At the ML-r2SCAN meta-GGA level, Y3Sc2S7 (C2/m) shows a daylight through a 10 nm film of 84.1 %.